Machine-learning estimates, not calculations

{"formula": "tetragonal Ti3Ge(110) on top of tetragonal MnF2(101)", "xc": "ML-predicted r²SCAN+rVV10", "remark": "this method failed a lab check: work of separation", "ideal work of separation (W_sep) [J m-2]": 2.03}
{"formula": "bcc Mo(111) on top of hexagonal WSe2(0001)", "xc": "ML-predicted r²SCAN+rVV10", "remark": "this method failed a lab check: work of separation", "ideal work of separation (W_sep) [J m-2]": 1.11}
{"formula": "cubic V3Sb(100) on top of hexagonal TaSi2(10-10)", "xc": "ML-predicted r²SCAN+rVV10", "ideal work of separation (W_sep) [J m-2]": 4.11}
{"formula": "Cmc21 Cs2S3(010) on Pm-3m SrTiO3(100)", "xc": "ML-predicted r²SCAN+rVV10", "ideal work of separation (W_sep) [J m-2]": 0.63}
{"formula": "P63/mmc Ti3SiC2(0001) on P63/mmc Hf(10-10)", "xc": "ML-predicted r²SCAN+rVV10", "ideal work of separation (W_sep) [J m-2]": 4.67}
{"formula": "Pnma SnSe(100) on P-3m1 SnSe2(0001)", "xc": "ML-predicted r²SCAN+rVV10", "ideal work of separation (W_sep) [J m-2]": 0.33}
{"formula": "cubic PrB6(111) on top of palmierite-type Sr3V2O8(0001)", "xc": "ML-predicted r²SCAN+rVV10", "remark": "this method failed a lab check: work of separation", "ideal work of separation (W_sep) [J m-2]": 0.86}
{"formula": "P6/mmm NbAu2(10-11) on Pm-3m TiRu(100)", "xc": "ML-predicted r²SCAN+rVV10", "ideal work of separation (W_sep) [J m-2]": 3.78}
{"formula": "interface between Zr(0001) and M′-fergusonite-structured YTaO4(−111)", "xc": "ML-predicted r²SCAN+rVV10", "remark": "this method failed a lab check: a work of adhesion's change between two substrates", "separation work [J m-2]": 2}
{"formula": "Fm-3m LaH2(111) on P63/mcm Sc5Si3(0001)", "xc": "ML-predicted r²SCAN+rVV10", "ideal work of separation (W_sep) [J m-2]": 1.61}
{"formula": "Pm-3m SmRh(110) on Im-3m Fe(110)", "xc": "ML-predicted r²SCAN+rVV10", "ideal work of separation (W_sep) [J m-2]": 3.37}
{"formula": "tetragonal Co2B(211) on top of trigonal TiTe2(0001)", "xc": "ML-predicted r²SCAN+rVV10", "ideal work of separation (W_sep) [J m-2]": 1.31}